Values estimated by a neural network for possibly hypothetical materials (not calculations)

[ML-r2SCAN] Ba2NbGa2 (C2/m): absorption of a small sphere in water (400 to 700 nm) = 18.3 μm²/μm³
[ML-r2SCAN] Sr7LaNiAg16Pd7 (R-3m): absorption of a small sphere in water (400 to 700 nm) = 28.2 μm²/μm³
[ML-r2SCAN] Ca-Cs-In compound CaCs2In5 (No. 160): absorption of a small sphere in water (400 to 700 nm) = 16.5 μm²/μm³
[ML-r2SCAN] Ca2MgSb4Ga3 (No. 115): absorption of a small sphere in water (400 to 700 nm) = 9.5 μm²/μm³
[ML-r2SCAN] thulium zinc arsenide (TmZn2As2) (No. 139): absorption of a small sphere in water (400 to 700 nm) = 11.4 μm²/μm³
[ML-r2SCAN] Ca-Pt-Al compound CaPt2Al (No. 59): absorption of a small sphere in water (400 to 700 nm) = 22.3 μm²/μm³
[ML-r2SCAN+rVV10] YSc3GeSbTe3 (No. 71): absorption of a small sphere in water (400 to 700 nm) = 11.8 μm²/μm³
[ML-r2SCAN] ScGe3P2 (No. 189): absorption of a small sphere in water (400 to 700 nm) = 9.5 μm²/μm³
[ML-r2SCAN] LaY8ScZn2Au6 (R3m): absorption of a small sphere in water (400 to 700 nm) = 24.5 μm²/μm³
[ML-r2SCAN] Li-Mg-Ga-Co compound Li7Mg4Ga4Co (No. 156): absorption of a small sphere in water (400 to 700 nm) = 13.7 μm²/μm³
[ML-r2SCAN] nickel aluminum boride (Ni4AlB) (No. 62): absorption of a small sphere in water (400 to 700 nm) = 20.2 μm²/μm³
[ML-r2SCAN] La-Tc compound LaTc3 (No. 187): absorption of a small sphere in water (400 to 700 nm) = 9.7 μm²/μm³